Machine-learning estimates for known or invented materials (not first-principles results)

- RbMo(SO4)2 (space group Cmmm, no. 65): ML-r²SCAN+U electron effective mass 6 electron masses
- amorphous Ga27Se73: ML-r²SCAN+D3 (remark: a learned potential made the glass) formation energy -0.3 eV/atom
- InGaSb (In content 25%)–AlGaSb (Al content 50%) heterointerface, coherently strained to (110)-oriented GaSb: ML-HSE06+SOC (remark: this method failed a lab check) hole barrier from the first layer into the second 0.3 eV
- amorphous As53Mg47 oxynitride with 40% N: ML-r2SCAN (remark: a learned potential made the glass) estimated gap with tail states 2.6 eV
- MnPd5Al2 (space group I4/mmm): ML-r2SCAN plasma frequency 4.4 eV
- body-centered cubic tantalum, isolated Ge solute atom: ML-r2SCAN heat of solution from its element -0.6 eV
- In0.5Ga0.5As0.75Sb0.25–InPSb (Sb content 12.5%) heterointerface, coherently strained to (001)-oriented GaAs0.125Sb0.875: ML-HSE06+SOC (remark: this method failed a lab check) electron barrier from the first layer into the second 0.2 eV
- monolayer Bi2Se3 on W(110): ML-r²SCAN+rVV10 with HSE06 band edges (remark: this method failed a lab check) electron barrier -0.4 eV
- C15H7NSe3S (space group P-1, no. 2): ML-r²SCAN+rVV10 electron effective mass 4 electron masses
- AgGaTeSe (space group Cc, no. 9), Ge_Ga, in the growth regime where the defect forms most readily: ML-r²SCAN+rVV10 with HSE06 band edges (remark: further charges may be stable) formation energy with Fermi level in mid gap 0.6 eV
- C20H14Se2 (space group P-1, no. 2): ML-r²SCAN+rVV10 electron effective mass 3 electron masses
- Cd2NbSbO7 (space group Ima2, no. 46): ML-r²SCAN+U and HSE06 electronic permittivity 4.4
- MnCo3Sb4O14 (space group Fd-3m), (311) surface, from the bulk band edges: ML-HSE06 ionization energy 6.5 eV
- CdTe (110) (F-43m) covered by Sc5Ge3 (0001) (P63/mcm): ML-r²SCAN+rVV10 with HSE06 band edges (remark: this method failed a lab check) electron barrier 0.1 eV
- ScMnRhGa (space group I-4m2, no. 119): ML-r2SCAN shear modulus 46 GPa
- I4/mmm In(110) on I4/mcm Zr2Ni(101): ML-r²SCAN+rVV10 (remark: this method failed a lab check) work of separation 2.7 J/m²